Surrogate-model predictions

orthorhombic Ru₄Si₃(010) on top of rhombohedral AlF₃(101̄1)
functional: surrogate r²SCAN+rVV10
remark: this method failed a lab check: work of separation
work of separation: 0.62 J/m²

P63/mmc V2GaC(0001) on Pnnm RuSb2(010)
functional: surrogate r²SCAN+rVV10
remark: this method failed a lab check: work of separation
work of separation: 2.99 J/m²

monoclinic HfTe₃(001) on top of cubic BaSnO₃(100)
functional: surrogate r²SCAN+rVV10
remark: this method failed a lab check: work of separation
work of separation: 0.51 J/m²

cubic CoCr₂O₄(100) on top of defect chalcopyrite ZnIn₂Se₄(100)
functional: surrogate r²SCAN+rVV10
work of separation: 0.98 J/m²

oP₁₀-CrB₄(100) on top of rhombohedral LiCoO₂(0001)
functional: surrogate r²SCAN+rVV10
remark: this method failed a lab check: work of separation
work of separation: 2.26 J/m²

C54-type TiSi₂(001) covered by CuAu(101)
functional: surrogate r²SCAN+rVV10
remark: this method has passed no lab check, and failed one on pairs that react
work of separation: 2.84 J/m²

rhombohedral RbLuSe₂(101̄4) on top of hexagonal SrIn₂P₂(101̄0)
functional: surrogate r²SCAN+rVV10
work of separation: 0.52 J/m²

cubic Ti₂C(100) on top of rutile RuO₂(110)
functional: surrogate r²SCAN+rVV10
work of separation: 6.81 J/m²

Ag(111) on ScB2(10−11) (aluminium diboride structure)
functional: surrogate r²SCAN+rVV10
remark: this method has passed no lab check, and failed one on pairs that react
work of separation: 2.04 J/m²

I4/mmm Ba3In2O6(001) on Fm-3m KI(110)
functional: surrogate r²SCAN+rVV10
work of separation: 0.32 J/m²

tetragonal MnIr(110) on top of bcc Mo(100)
functional: surrogate r²SCAN+rVV10
work of separation: 4.65 J/m²

Fm-3m Al(110) on I-42d MgSiAs2(110)
functional: surrogate r²SCAN+rVV10
remark: this method failed a lab check: work of separation
work of separation: 1.03 J/m²

orthorhombic ScGe(001) on top of β′-NbRu(110)
functional: surrogate r²SCAN+rVV10
work of separation: 3.23 J/m²

I41/amd YSi2(001) on Fd-3m CoAl2O4(100)
functional: surrogate r²SCAN+rVV10
remark: this method failed a lab check: work of separation
work of separation: 1.96 J/m²

P63/m Nb3Te4(10-10) on Pcca BiGaO3(001)
functional: surrogate r²SCAN+rVV10
remark: this method failed a lab check: work of separation
work of separation: 1.02 J/m²

P4/mmm FePt(100) on P63mc CdSe(10-10)
functional: surrogate r²SCAN+rVV10
remark: this method failed a lab check: work of separation
work of separation: 1.41 J/m²

hexagonal LiO(0001) on top of orthorhombic Rb₂PtS₂(011)
functional: surrogate r²SCAN+rVV10
work of separation: 0.8 J/m²

P4/mcc NbTe4(100) on I41/amd ThSiO4(100)
functional: surrogate r²SCAN+rVV10
remark: this method failed a lab check: work of separation
work of separation: 0.54 J/m²

Pnma Cr3C(001) on P3221 SiO2(01-11)
functional: surrogate r²SCAN+rVV10
remark: this method failed a lab check: work of separation
work of separation: 2.62 J/m²

trigonal ZrTe₂(0001) on top of cubic LaMg₂(111)
functional: surrogate r²SCAN+rVV10
work of separation: 1.33 J/m²

CsCl-type HoHg(110) on top of B2 TiTc(100)
functional: surrogate r²SCAN+rVV10
work of separation: 3.44 J/m²

CsCl-type ThTe(110) on top of orthorhombic ScAlN₂(110) [wurtzite (10-10)]
functional: surrogate r²SCAN+rVV10
remark: this method failed a lab check: work of separation
work of separation: 1.61 J/m²

hexagonal WC(112̄0) on top of orthorhombic V₂C(110)
functional: surrogate r²SCAN+rVV10
work of separation: 5.8 J/m²

Fm-3m Ni(111) on Fm-3m Ir(100)
functional: surrogate r²SCAN+rVV10
work of separation: 5.21 J/m²

rhombohedral PdCoO₂(011̄5) on top of rhombohedral SnSb₂Te₄(0001)
functional: surrogate r²SCAN+rVV10
remark: this method failed a lab check: work of separation
work of separation: 1.42 J/m²

bcc V(100) on top of rhombohedral Pt₂Te₃(0001)
functional: surrogate r²SCAN+rVV10
work of separation: 1.92 J/m²

orthorhombic PbCl₂(001) on top of SiC(110) (F4̄3m)
functional: surrogate r²SCAN+rVV10
work of separation: 0.88 J/m²

L12 HfIr₃(111) on top of half-Heusler NdPdBi(110)
functional: surrogate r²SCAN+rVV10
remark: this method failed a lab check: work of separation
work of separation: 2.96 J/m²

I4/m Nb5Se4(110) on Fm-3m Rh2P(111)
functional: surrogate r²SCAN+rVV10
work of separation: 1.68 J/m²

Ce(001) on TiO2(001) (anatase structure)
functional: surrogate r²SCAN+rVV10
remark: this method failed a lab check: a work of adhesion's change between two substrates
work of separation: 2.55 J/m²

CrB-type TaB(010) on top of tetragonal KAlF₄(001)
functional: surrogate r²SCAN+rVV10
remark: this method failed a lab check: work of separation
work of separation: 0.33 J/m²

pyrite-type PdAs₂(100) on top of orthorhombic PtSi(100)
functional: surrogate r²SCAN+rVV10
work of separation: 2.11 J/m²